Formula & Space group & System & Functional & Remark & Result \\
\hline
Ba$_{8}$Ca$_{3}$ & No. 2 & (011) surface & ML-r²SCAN & - & surface formation energy 0.34 J/m² \\
amorphous SiO$_{2}$–P$_{2}$O$_{5}$–Al$_{2}$O$_{3}$–B$_{2}$O$_{3}$ (48.5 mol% SiO$_{2}$, 19.7 mol% P$_{2}$O$_{5}$, 18.2 mol% Al$_{2}$O$_{3}$, 13.6 mol% B$_{2}$O$_{3}$) & - & - & ML-r2SCAN+rVV10 & a learned potential made the glass & mass density (ρ) 2.30 g/cm³ \\
Ti$_{2}$B$_{2}$Ru$_{3}$W$_{3}$ & No. 71 & - & ML-r²SCAN & - & ΔE$_{f}$ -0.45 eV per atom \\
AlGaAs (93.75% Al)/Al$_{0.4375}$Ga$_{0.5625}$As$_{0.4375}$P$_{0.5}$Sb$_{0.0625}$ heterojunction, (110) orientation, at the in-plane lattice constant of Ge & - & - & ML-HSE06 with spin–orbit coupling & this method failed a lab check & CBO (Al$_{0.4375}$Ga$_{0.5625}$As$_{0.4375}$P$_{0.5}$Sb$_{0.0625}$ − Al$_{0.9375}$Ga$_{0.0625}$As) 0.13 eV \\
Cs$_{2}$NaAlAs$_{2}$ & No. 72 & at 300 kelvin & ML-r2SCAN+rVV10 & - & k$_{L}$ (no isotope scattering) 1.86 W/mK \\
CaTi$_{5}$Al$_{5}$InCu & No. 189 & - & ML-r²SCAN & without LO-TO splitting & maximum zone-center phonon frequency (no LO-TO splitting) 369 cm^-1 \\
NbSn on amorphous HfSiO4 with 2 O/nm² between them & - & - & ML-r²SCAN & a learned potential made the glass & W$_{sep}$ (unrelaxed) 0.84 J/m² \\
Cu(001) on WB(110) (α-MoB structure) & - & - & ML-r2SCAN+rVV10 & this method failed a lab check & interfacial work of separation 3.39 J/m² \\
amorphous Sc$_{2}$O$_{3}$-TeO$_{2}$ (molar ratio 88.7:11.3) & - & - & ML-r2SCAN+rVV10 & a learned potential made the glass & ΔE$_{f}$ -3.61 eV per atom \\
SiO$_{2}$ with a crystalline Ag$_{3}$Ti metal gate & - & - & ML-r²SCAN & a learned potential made the glass; this method failed a lab check & Φ$_{m}$,eff 4.01 eV \\
ThMn$_{2}$SnGe & No. 129 & (001) surface & an ML model of the study of adsorption in HSE06+D4 (starting from r2SCAN's structures) & - & oxygen adsorption energy E$_{ads}$ at the HSE06-D4 level -2.04 eV \\
C$_{18}$H$_{46}$Cl$_{2}$N$_{2}$O$_{2}$P$_{2}$ & No. 2 & - & ML-r2SCAN+rVV10 & - & hole mass 17.3 m_0 \\